Machine-learning estimates (not calculations).

Calculations on PbPtTeO6 (P-31c) with ML-r2SCAN yield a bulk modulus of elasticity of 103 GPa.
Calculations on barium manganese oxide (Ba4Mn3O10) (Cmce) with ML-r2SCAN+U yield a bulk modulus of elasticity of 106 GPa.